Surrogate-model predictions (not simulated directly).

We ran ML-r²SCAN on a neutral oxygen vacancy (V_O) in WTaCuO6 [P-421m, no. 113] (O-rich) and found that its formation energy is 4.83 eV.
We ran ML-r2SCAN+rVV10 on a neutral selenium vacancy (V_Se) in Sb2PSe2 [C2/m, no. 12] (Se-rich) and found that its formation energy is 1.47 eV.
When a neutral Au vacancy in Ca12Ga4Ag2Au9 [P-6m2] (Au-rich) is calculated with ML-r²SCAN, the formation energy is 1.42 eV.
We ran ML-r²SCAN on a neutral copper vacancy (V_Cu) in copper niobium sulfide [P-43m, no. 215] (Cu-rich) and found that its formation energy is 1.16 eV.
We ran ML-r²SCAN on a neutral titanium vacancy (V_Ti) in CoTi3 [P4/mmm, no. 123] (Ti-rich) and found that its formation energy is 1.93 eV.
We ran ML-r²SCAN on a neutral oxygen vacancy (Vac_O) in V5MnO10 [P-1, no. 2] (O-rich) and found that its formation energy is 4.66 eV.
We ran ML-r²SCAN on a neutral O vacancy in K6Os3Nb3O12(BO3)4 [C2/m] (O-rich) and found that its formation energy is 3.22 eV.
We ran ML-r²SCAN on a neutral Se vacancy in AuAgZn2Se4 [Cm] (Se-rich) and found that its formation energy is 0.76 eV.
We ran ML-r²SCAN on a neutral tellurium vacancy (V_Te) in TeGa3 [P42/mnm, no. 136] (Te-rich) and found that its formation energy is 2.18 eV.
We ran ML-r²SCAN on a neutral vanadium vacancy (Vac_V) in Ca4BiO13V3 [P21/m, no. 11] (V-rich) and found that its formation energy is 11.90 eV.
When a neutral yttrium vacancy (V_Y) in GaTa2YO8 [P2/c, no. 13] (Y-rich) is calculated with ML-r²SCAN, the formation energy is 14.72 eV.
We ran ML-r²SCAN on a neutral hafnium vacancy (V_Hf) in Ga6Hf10Y5 [Pmn21, no. 31] (Hf-rich) and found that its formation energy is 1.37 eV.
When a neutral magnesium vacancy (V_Mg) in Bi14Mn6MgBa3 [C2/m, no. 12] (Mg-rich) is calculated with ML-r2SCAN+rVV10, the formation energy is 1.18 eV.
When a neutral scandium vacancy (V_Sc) in Ni4Sc3Ge2Si2 [Immm, no. 71] (Sc-rich) is calculated with ML-r²SCAN, the formation energy is 3.97 eV.
We ran ML-r2SCAN+U on a neutral iron vacancy (V_Fe) in iron(II) fluoride [P21/c, no. 14] (Fe-rich) and found that its formation energy is 2.11 eV.
We ran ML-r2SCAN+U on a neutral oxygen vacancy (V_O) in Nb4Zr3Ba2O18 [P1, no. 1] (O-rich) and found that its formation energy is 5.39 eV.
We ran ML-r2SCAN+U on a neutral oxygen vacancy (V_O) in ScO2H [R-3m, no. 166] (O-rich) and found that its formation energy is 4.80 eV.
When a neutral copper vacancy (V_Cu) in CuIrB [Fdd2, no. 43] (Cu-rich) is calculated with ML-r²SCAN, the formation energy is 0.72 eV.
We ran ML-r²SCAN on a neutral Ho vacancy in HoPtGe [Pnma] (Ho-rich) and found that its formation energy is 3.94 eV.
When a neutral W vacancy in Ca2WO5 [Pnma] (W-rich) is calculated with ML-r²SCAN, the formation energy is 14.27 eV.
We ran ML-r²SCAN on a neutral platinum vacancy (V_Pt) in GaPtK2 [F-43m, no. 216] (Pt-rich) and found that its formation energy is 0.96 eV.
When a neutral Ge vacancy in SrAgGe3 [I4mm] (Ge-rich) is calculated with ML-r²SCAN, the formation energy is 0.34 eV.
When a neutral magnesium vacancy (V_Mg) in AgPtMg4 [C2/m, no. 12] (Mg-rich) is calculated with ML-r²SCAN, the formation energy is 1.04 eV.
When a neutral vanadium vacancy (Vac_V) in VBeSr5N5 [P63/m, no. 176] (V-rich) is calculated with ML-r²SCAN, the formation energy is 6.25 eV.
When a neutral arsenic vacancy (V_As) in Pt8SbAs7 [F-43m, no. 216] (As-rich) is calculated with ML-r²SCAN, the formation energy is 1.58 eV.
We ran ML-r²SCAN on a neutral nitrogen vacancy (V_N) in AlMn7N2 [Cmce, no. 64] (N-rich) and found that its formation energy is 1.80 eV.
When a neutral oxygen vacancy (Vac_O) in lithium orthovanadate [I-42m, no. 121] (O-rich) is calculated with ML-r²SCAN, the formation energy is 5.80 eV.
We ran ML-r²SCAN on a neutral Y vacancy in Y2Cu3C2 [Cmmm] (Y-rich) and found that its formation energy is 3.64 eV.
When a neutral Ti vacancy in HfTi5C4 [Cm] (Ti-rich) is calculated with ML-r²SCAN, the formation energy is 4.77 eV.
When a neutral oxygen vacancy (V_O) in GeNbO4 [C2/m, no. 12] (O-rich) is calculated with ML-r²SCAN, the formation energy is 4.28 eV.
When a neutral molybdenum vacancy (V_Mo) in MoMgBaO5 [P-1, no. 2] (Mo-rich) is calculated with ML-r²SCAN, the formation energy is 12.54 eV.
We ran ML-r²SCAN on a neutral iridium vacancy (V_Ir) in SnZn12Ir3 [P4/mmm, no. 123] (Ir-rich) and found that its formation energy is 1.01 eV.